# Properties predicted by machine learning (not simulated directly)

V2MnK2S7 (P-42_1m, #113); ML-HSE06; α_el: 40 Å³ per formula unit
Y7LaSi4N8O8 (C2, #5); ML-HSE06; α_el: 45 Å³ per formula unit
Na3B3MoRhW4O24 (Pmm2, #25); ML-HSE06; α_el: 46 Å³ per formula unit
Cu2PrInO4 (P-3m1); ML-HSE06; α_el: 16 Å³ per formula unit